Calculated results with some random noise added

At the approximate HSE level, a pair made of Y on the Hf site and Lu on the Hf site in baddeleyite-type hafnia shows a (0/-2) defect level below the bottom of the conduction band of 4.68 eV.
According to approximate HSE, B on Ge's site next to S on Ge's site in diamond-cubic Ge in Fd-3m has a (+1/0) defect level below the bottom of the conduction band of 0.15 eV.